# Predictions of a model fitted to DFT for known or invented materials (not calculations)

## Ge2ScTi5 (I4/mmm), (101)-oriented surface
ML-r²SCAN results
work function Φ: 3.59 eV

## ZnGeTiO5 (Pmma), (001) surface
ML-r²SCAN results
specific surface energy: 0.75 J/m²

## BHf7In4Ru3 (P1)
ML-PBEsol with spin–orbit coupling results
resistivity ρ at 300 K: 111 μΩ·cm

## YO_x-inserted amorphous SiO2/HfO2 at a cation dose of 3.6×10¹⁴ cm⁻²
ML-r²SCAN results
remark: a learned potential made the glass; this method failed a lab check; the HfO2 is largely crystalline
threshold-voltage change (ΔVTH): -0.389 V

## Ca on amorphous Al2O3
ML-r²SCAN results
remark: a learned potential made the glass; this method failed a lab check
metal gate effective work function: 3.26 eV

## LiGaO2(100) with an Au(111) overlayer
ML-r²SCAN+rVV10 results
remark: this method failed a lab check
separation work: 1.27 J/m²

## amorphous Sc0.8Sm0.2O1.09N0.27 on top of InGaP2
ML-r²SCAN with hybrid band edges results
remark: a learned potential made the glass; this method failed a lab check; 4f levels left out
conduction band offset ΔEc (positive if lower in InGaP2): 1.53 eV

## Br12Cl6Rb4Ru3Tl2 (R3m)
ML-HSE results
estimated energy gap: 1.34 eV

## SrGeO3/NaSbO3 on NdGaO3(001)
an ML model of a dielectric-dependent hybrid with spin–orbit coupling results
remark: this method failed a lab check
valence band offset ΔEv (positive if lower in NaSbO3): 1.00 eV

## Ag4Nd3V2 (Amm2)
ML-r²SCAN results
remark: 4f levels left out
estimated energy gap: 0.00 eV

## Al(SeO4)Br (C2/c), at 300 K
ML-r²SCAN results
lattice thermal conductivity κ_pure of isotopically pure material: 3.6 W m⁻¹ K⁻¹

## YZnPO (R-3m), Cr on Y's site
ML-r²SCAN with HSE06 band edges results
remark: further charges may be stable
acceptor ionization energy (−1/0): 0.53 eV